Surrogate-model predictions

Formula  Theory  Remark  Result
Fm-3m NdTe(100) on C2/m Ta2Te3(20-1)  surrogate r²SCAN+rVV10  -  separation work 0.7 J/m²
ZrSi₂(021) with a Pt(100) overlayer  surrogate r²SCAN+rVV10  -  separation work 4.9 J/m²
MgGeP₂(001) with an AgCl(100) overlayer  surrogate r²SCAN+rVV10  -  separation work 1 J/m²
Co₂FeGa(100) with a Co₂MnGa(100) overlayer  surrogate r²SCAN+rVV10  -  separation work 5.7 J/m²
Sr₂GeSe₄(010) with a DyH₂(110) overlayer  surrogate r²SCAN+rVV10  this method failed a lab check: work of separation  separation work 1.2 J/m²
Ni(001) bonded to NaTaO₃(001)  surrogate r²SCAN+rVV10  this method failed a lab check: a work of adhesion's change between two substrates  ideal work of separation (W_sep) 1.4 J/m²
tetragonal BaTiO₃(100) with a BaWO₄(001) overlayer  surrogate r²SCAN+rVV10  -  separation work 1.2 J/m²
Al(100) with an In(101) overlayer  surrogate r²SCAN+rVV10  -  separation work 1.3 J/m²